Task: estimate the ML-r2SCAN+rVV10 with HSE06 band edges result for an antimony vacancy (V_{Sb}) in tetragonal BiCa2Ba2SbSe [I4mm] (in the growth that favours it most) (remark: further charges may be stable).
Answer: formation energy with Fermi level in mid gap 0.7 eV

Task: estimate the ML-r2SCAN+rVV10 with HSE06 band edges result for a CaSb2O6(10-11) [P-31m]/Mg2Sn(111) [Fm-3m] stack.
Answer: valence offset (film less substrate) -4.5 eV

Q: What does ML-r2SCAN give for boron zinc zirconium aluminum oxide glass (Zn/(B+Zn+Zr+Al) = 0.18, Zr/(B+Zn+Zr+Al) = 0.14, Al/(B+Zn+Zr+Al) = 0.12) (remark: a learned potential made the glass)?
A: The static dielectric constant is 8.

Task: estimate the ML-r2SCAN with hybrid band edges result for TaO1.82P0.45 deposited on Ga2AsP (remark: a learned potential made the glass; this method failed a lab check).
Answer: electron barrier 0.7 eV

Task: estimate the ML-HSE06 + spin-orbit coupling result for the interface of Hg0.5Zn0.375Mg0.125S with Al0.0625Ga0.9375P0.6875Sb0.3125, coherently strained to (110)-oriented Ge (remark: this method failed a lab check).
Answer: electron barrier from the first layer into the second 1.0 eV

Task: estimate the ML-r2SCAN result for the (210) surface of MgAlNbWN4 [Pbcm].
Answer: surface energy 2.6 J/m2

Task: estimate the ML-r2SCAN result for Li2TiMnCo2Ge2 [I-42d].
Answer: bulk modulus 119 GPa

Task: estimate the ML-r2SCAN+rVV10 with HSE06 band edges result for cobalt replacing cadmium (Co_{Cd}) in tetragonal ordered Hg0.25Cd0.75Te [I-42m] (in the growth that favours it most) (remark: further charges may be stable).
Answer: formation energy with Fermi level in mid gap 0.4 eV